Learned estimates of DFT results for known or invented materials (not simulated directly)

Compound & Method & Remark & Hole barrier from the first layer into the second [eV] \\
\hline
interface of Zn$_{0.1875}$Cd$_{0.125}$Mg$_{0.6875}$S$_{0.75}$Se$_{0.25}$ with Si$_{0.4375}$Ge$_{0.46875}$Sn$_{0.09375}$, pseudomorphic on InAs(001) & ML-HSE06+SOC & this method failed a lab check & -1.95 \\